A fitted model's guesses for materials that may not exist (not calculations)

With ML-r2SCAN+U shifted to the HSE06 gap, we obtain for Sn4WCO12 (P42/mnm) a birefringence value (Δn) at λ = 589 nm of 0.157.

Calculations on Tl2PbFe2O8 (R-3m) with ML-r2SCAN shifted to the HSE06 gap yield a birefringence value (Δn) at λ = 589 nm of 0.129.